Estimated by a model fitted to DFT

compound, theory, remark, result
film of ScNi₂(111) [Fd3̄m] on NbAs₂(201̄) [C2/m], ML-predicted r2SCAN+rVV10, -, interface separation energy 3.14 J/m2
film of Ga₂O₃(100) [C2/m] on BeTe(110) [F4̄3m], ML-predicted r2SCAN+rVV10, -, interface separation energy 0.29 J/m2
film of VRh₃(111) [Pm3̄m] on BiOCl(001) [P4/nmm], ML-predicted r2SCAN+rVV10, this method failed a lab check: work of separation, interface separation energy 0.75 J/m2
film of Mg(101̄0) [P6₃/mmc] on TiSi₂(001) [Fddd], ML-predicted r2SCAN+rVV10, -, interface separation energy 1.72 J/m2
film of LiAlGe(110) [F4̄3m] on SrS(100) [Fm3̄m], ML-predicted r2SCAN+rVV10, -, interface separation energy 0.41 J/m2
film of SrPd₂(110) [Fd3̄m] on Pd₃Sn(110) [Pm3̄m], ML-predicted r2SCAN+rVV10, -, interface separation energy 3.16 J/m2
film of Ag₂BaSnSe₄(010) [I222] on GaSb(111)B [F4̄3m], ML-predicted r2SCAN+rVV10, -, interface separation energy 0.72 J/m2
film of YSi(111) [Cmcm] on PtSi(100) [Pnma], ML-predicted r2SCAN+rVV10, -, interface separation energy 2.53 J/m2
film of TaP(101) [I4₁md] on ScSi(111) [Cmcm], ML-predicted r2SCAN+rVV10, -, interface separation energy 2.52 J/m2
W(110) on YPO4(100) (zircon structure), ML-predicted r2SCAN+rVV10, this method failed a lab check: a work of adhesion's change between two substrates, work of interfacial separation per unit area 1.03 J/m2
film of Ca(110) [Fm3̄m] on CrN(100) [Fm3̄m], ML-predicted r2SCAN+rVV10, this method failed a lab check: work of separation, interface separation energy 1.56 J/m2
film of Pt₃Ge(112) [I4/mcm] on Si(110) [Fd3̄m], ML-predicted r2SCAN+rVV10, this method failed a lab check: work of separation, interface separation energy 3.51 J/m2
film of HfMo₂(110) [Fd3̄m] on NdCd(110) [Pm3̄m], ML-predicted r2SCAN+rVV10, -, interface separation energy 3.18 J/m2
film of ZnAs₂(010) [P2₁/c] on Nd₂O₂Te(103) [I4/mmm], ML-predicted r2SCAN+rVV10, -, interface separation energy 0.53 J/m2
Fm-3m TaC(100) on P4/mbm Mo3B2(100), ML-predicted r2SCAN+rVV10, -, interface separation energy 4.23 J/m2
film of LaPb₃(110) [Pm3̄m] on YPt₃(111) [Pm3̄m], ML-predicted r2SCAN+rVV10, -, interface separation energy 2.47 J/m2
film of ZrB₂(112̄0) [P6/mmm] on PdSi(101) [Pnma], ML-predicted r2SCAN+rVV10, -, interface separation energy 3.24 J/m2
film of NbC(100) [Fm3̄m] on TiC(100) [Fm3̄m], ML-predicted r2SCAN+rVV10, -, interface separation energy 4.03 J/m2
film of KMgF₃(110) [Pm3̄m] on LaCuOSe(100) [P4/nmm], ML-predicted r2SCAN+rVV10, -, interface separation energy 0.89 J/m2
film of MoO₂(100) [P2₁/c] on Al₆Ge₅(101̄1) [R3̄c], ML-predicted r2SCAN+rVV10, this method failed a lab check: work of separation, interface separation energy 2.24 J/m2
Pm-3m SrTiO3(100) on Pnma PbCl2(100), ML-predicted r2SCAN+rVV10, -, interface separation energy 0.45 J/m2
Ga(010)/MoSi₂(001), ML-predicted r2SCAN+rVV10, "this method has passed no lab check, and failed one on pairs that react", work of interfacial separation per unit area 2.15 J/m2
film of TiAl₃(101) [I4/mmm] on CdSe(110) [F4̄3m], ML-predicted r2SCAN+rVV10, this method failed a lab check: work of separation, interface separation energy 1.74 J/m2
film of W(100) [Pm3̄n] on TaAs₂(201̄) [C2/m], ML-predicted r2SCAN+rVV10, -, interface separation energy 3.6 J/m2
P63/mmc LaSeF(0001) on Cmcm CaSO4(100), ML-predicted r2SCAN+rVV10, -, interface separation energy 0.48 J/m2
film of PbTi₃O₇(001) [P2₁/m] on CrBr₃(0001) [R3̄], ML-predicted r2SCAN+rVV10, -, interface separation energy 0.36 J/m2
film of Nb(100) [Im3̄m] on C(0001) [P6₃/mmc], ML-predicted r2SCAN+rVV10, -, interface separation energy 1.4 J/m2
film of AuZn(110) [Pm3̄m] on FeRh(111) [Pm3̄m], ML-predicted r2SCAN+rVV10, -, interface separation energy 2.82 J/m2
film of Ag₂F(101̄0) [P3̄m1] on PbS(110) [Fm3̄m], ML-predicted r2SCAN+rVV10, this method failed a lab check: work of separation, interface separation energy 0.91 J/m2
film of Ta₂C(011̄1) [P3̄m1] on LaSF(001) [P4/nmm], ML-predicted r2SCAN+rVV10, this method failed a lab check: work of separation, interface separation energy 1.42 J/m2
film of MoSi₂(101) [I4/mmm] on HfGeO₄(112) [I4₁/a], ML-predicted r2SCAN+rVV10, this method failed a lab check: work of separation, interface separation energy 1.92 J/m2
film of Ta₂N(0001) [P3̄1m] on TbMg(100) [Pm3̄m], ML-predicted r2SCAN+rVV10, -, interface separation energy 3.67 J/m2